Estimated by a model fitted to DFT

estimated HSE06 gives the Be-H pair (Be_In–H_i) in bixbyite indium sesquioxide a binding energy Eb (energy cost of separating the pair) for Be_In^{1-} + H_i^{1+} -> (Be_In–H_i)^{0} of 1.11 eV.
ML-predicted HSE06 gives the Cu-Ge pair (Cu_Si–Ge_Si) in diamond cubic elemental silicon a binding energy Eb (energy cost of separating the pair) for Cu_Si^{2-} + Ge_Si^{0} -> (Cu_Si–Ge_Si)^{2-} of 0.05 eV.
estimated HSE06 predicts that Ag on Ga's site next to P on Ga's site in wurtzite GaN in P63mc has a binding energy Eb (energy cost of separating the pair) for Ag_Ga^{2-} + P_Ga^{2+} -> (Ag_Ga–P_Ga)^{0} of 2.06 eV.
ML-HSE06 predicts that the Ca-N pair (Ca_Cu–N_O) in cuprite dicopper oxide has a binding energy Eb (energy cost of separating the pair) for Ca_Cu^{1+} + N_O^{1-} -> (Ca_Cu–N_O)^{0} of 0.78 eV.
ML-estimated HSE06 predicts that the Ga-Sc pair (Ga_C–Sc_Si) in 4H-carborundum has a binding energy Eb (energy cost of separating the pair) for Ga_C^{1+} + Sc_Si^{0} -> (Ga_C–Sc_Si)^{1+} of 1.41 eV.
ML-estimated HSE06 gives the C-Co pair (C_Cd–Co_i) in zinc-blende cadmium(II) telluride in F-43m a binding energy Eb (energy cost of separating the pair) for neutral pair from neutral constituents of 0.6 eV.
ML-estimated HSE06 predicts that the In-Fe pair (In_Y–Fe_i) in bixbyite yttrium(III) oxide has a binding energy Eb (energy cost of separating the pair) for In_Y^{2-} + Fe_i^{0} -> (In_Y–Fe_i)^{2-} of 0.51 eV.
ML-HSE06 predicts that Si on Hf's site next to Te on O's site in monoclinic HfO2 in P21/c has a binding energy Eb (energy cost of separating the pair) for Si_Hf^{0} + Te_O^{4+} -> (Si_Hf–Te_O)^{4+} of 3.15 eV.